# Neural-network predictions for known or invented materials

Crystal  Symmetry  System  Theory  Remark  Result
Co1 Fe3 Si5  P6̄2m  neutral vacant cobalt site (VCo), Co-rich growth conditions  ML-r²SCAN  -  defect formation energy 1.7 eV
Ag1 Sc1 Se4 Sn1 Zn1  I4̄  vacant silver site (VAg)  ML-HSE  further charges may be stable  (0/−1) charge transition level above the VBM 0.1 eV
Ca₃SiO(110) (Pnma) on Rb₂Te(110) (Fm3̄m), lattice match 3  -  -  ML-r2SCAN+rVV10  this method failed a lab check  interface separation energy 0.7 J/m2
Al1 Cu7  Fm3̄m  Cu_Al + Al_Cu antisite pair, charge: 0  ML-r²SCAN  -  site-exchange energy for two neighboring atoms 0.1 eV